ML estimates for possibly hypothetical materials

Within ML-r²SCAN+U, CoAlW2O8 (P-1) is found to have an incompressibility of 203 GPa. NbFe2Te4S (R-3m) was studied in ML-r²SCAN+rVV10, where its incompressibility equals 33.3 GPa.